Properties predicted by machine learning (not calculations):

Q: What does ML-r²SCAN give for LiGd4CoO8 [Cmmm]?
A: The hole mass (along c) is 3.5 m_e.

Task: estimate the ML-r²SCAN+rVV10 result for Ba5Na3AgAs4 [P4/mmm].
Answer: hole mass (along c) 0.98 m_e

Q: What does ML-r²SCAN+U+rVV10 give for SnUCl6 [P-31c]?
A: The hole mass (along c) is 2.65 m_e.

Q: What does ML-r²SCAN+rVV10 give for ordered Cs0.5K0.5BBr4 [P-3]?
A: The hole mass (along c) is 6.7 m_e.

Task: estimate the ML-r²SCAN+rVV10 result for K9Al5P8 [Ima2].
Answer: hole mass (along c) 2.41 m_e

Task: estimate the ML-r²SCAN+rVV10 result for La4Ac2CuW2O13Cl5 [P-1].
Answer: hole mass (along c) 9.0 m_e

Task: estimate the ML-r²SCAN result for K3Rb6InGa17 [P212121].
Answer: hole mass (along c) 1.99 m_e

Task: estimate the ML-r²SCAN+rVV10 result for Cs2CuBr2Cl2 [Cmce].
Answer: hole mass (along c) 1.81 m_e

Task: estimate the ML-r²SCAN result for Y3CuSnTe3Se3 [Cmcm].
Answer: hole mass (along c) 0.92 m_e

Task: estimate the ML-r²SCAN+rVV10 result for Mg7Sn2Sb2 [R-3m].
Answer: hole mass (along c) 0.49 m_e

Q: What does ML-r²SCAN+rVV10 give for K2TaNbO4 [Pmma]?
A: The hole mass (along c) is 1.58 m_e.

Task: estimate the ML-r²SCAN result for Ca2GaIrO6 [C2/m].
Answer: hole mass (along c) 3.2 m_e

Task: estimate the ML-r²SCAN+rVV10 result for Cs2Ag2TiTe4 [C222].
Answer: hole mass (along c) 0.73 m_e

Q: What does ML-r²SCAN give for Zn2WO5 [P2_12_12]?
A: The hole mass (along c) is 7.5 m_e.

Q: What does ML-r²SCAN give for SrMgSi18Ge3 [I4_122]?
A: The hole mass (along c) is 0.52 m_e.

Task: estimate the ML-r²SCAN+rVV10 result for MgSnSe2 [R-3m].
Answer: hole mass (along c) 0.245 m_e

Q: What does ML-r²SCAN give for RbLiZnSe2 [I-4m2]?
A: The hole mass (along c) is 1.42 m_e.

Task: estimate the ML-r²SCAN result for Ca2LaTlB10O20 [P63/m].
Answer: hole mass (along c) 4.1 m_e

Q: What does ML-r²SCAN+rVV10 give for USCl4 [I4/m]?
A: The hole mass (along c) is 8.0 m_e.

Q: What does ML-r²SCAN+rVV10 give for BaNa14Ca7Cd7As16 [C2/m]?
A: The hole mass (along c) is 1.12 m_e.

Q: What does ML-r²SCAN give for cadmium peroxide (CdO2) [Pnna]?
A: The hole mass (along c) is 1.78 m_e.

Task: estimate the ML-r²SCAN result for LiGd4CuO8 [Cmmm].
Answer: hole mass (along c) 1.55 m_e

Task: estimate the ML-r²SCAN result for CsRbCu10Se3S3 [C2/c].
Answer: hole mass (along c) 2.28 m_e

Task: estimate the ML-r²SCAN+U+rVV10 result for Cs3Sr2TlFe2HgCl15 [P-3m1].
Answer: hole mass (along c) 8.9 m_e